Estimated by a model fitted to DFT

crystal  symmetry  system  functional  E$_{b}$ (isolated defects minus complex) for S$_{Si}^{×}$ + Na$_{i}^{•}$ -> (S$_{Si}$-Na$_{i}$)$^{•}$ [eV]
diamond cubic Si  Fd-3m  S on Si's site next to interstitial Na  ML-estimated HSE06  0.68